ML-r2SCAN gives ordered Na₀.₅K₀.₅GaF₄ (I4̄, No. 82) a hole eff. mass of 21 m_0.
ML-r2SCAN+rVV10 predicts that Li₂(N₂H₄)(MgH₄)₂ (P2₁2₁2₁, No. 19) has a hole eff. mass of 2.9 m_0.
ML-r2SCAN+U predicts that NaTl2EuF6 (Fm-3m) has a hole eff. mass of 5 m_0.
ML-HSE06 + spin-orbit coupling gives LaBiOS₂ (P1, No. 1) a hole eff. mass of 0.7 m_0.
ML-r2SCAN+rVV10 predicts that RbLi₂Al₃ReCl₁₄ (P1̄, No. 2) has a hole eff. mass of 22 m_0.
ML-r2SCAN predicts that SrCaHf4F20 (C2/c) has a hole eff. mass of 22 m_0.
ML-r2SCAN+U gives Ra₃FeSbO₇ (I4mm, No. 107) a hole eff. mass of 1.4 m_0.
ML-r2SCAN+rVV10 gives Fr₅ClF₄ (C2/m, No. 12) a hole eff. mass of 4 m_0.
ML-r2SCAN predicts that InIrS₃ (R3m, No. 160) has a hole eff. mass of 1.1 m_0.
ML-r2SCAN+rVV10 gives RbCd₂Br₅ (I4/mcm, No. 140) a hole eff. mass of 2.8 m_0.
ML-r2SCAN+rVV10, without spin-orbit coupling, averaged at 300 K, over all directions predicts that NaLi7AcSc7Te16 (I-42m) has an average hole effective mass of 0.5 m_0.
ML-r2SCAN+rVV10 gives C₆H₁₄O₅ (P2₁, No. 4) a hole eff. mass of 10 m_0.
ML-r2SCAN+rVV10 predicts that ordered Cs₀.₅Na₀.₅Te₀.₅S₁.₅ (P2₁/c, No. 14) has a hole eff. mass of 3.0 m_0.
ML-r2SCAN+rVV10 gives Na₃USn₂S₆ (C2/m, No. 12) a hole eff. mass of 0.9 m_0.
ML-r2SCAN+rVV10 gives La2YPo3Br3 (P4mm) a hole eff. mass of 0.4 m_0.
ML-r2SCAN+rVV10 gives C12H10BrSb3O4 (P-1) a hole eff. mass of 4 m_0.
ML-r2SCAN+U gives SrCa₂Mo₂RuO₉ (Cc, No. 9) a hole eff. mass of 3 m_0.
ML-r2SCAN gives RbBaHf6N9 (Pnma) a hole eff. mass of 1.6 m_0.
ML-r2SCAN gives K₂Mg(C₂O₄)₂ (Pnma, No. 62) a hole eff. mass of 7 m_0.
ML-r2SCAN+rVV10 gives C₈H₁₆Br₂CuHg₂N₈ (P1̄, No. 2) a hole eff. mass of 15 m_0.
ML-r2SCAN predicts that Fr₃PbHg₂F₉ (P3̄m1, No. 164) has a hole eff. mass of 0.9 m_0.
ML-r2SCAN+rVV10 gives Sr₈ReSb₄O₂F₆ (R3̄, No. 148) a hole eff. mass of 2.3 m_0.
ML-r2SCAN+U gives Sr₉V₂FeCoO₁₅ (P3̄m1, No. 164) a hole eff. mass of 10 m_0.
ML-r2SCAN gives BaAg₂SiTeS₃ (P1, No. 1) a hole eff. mass of 0.5 m_0.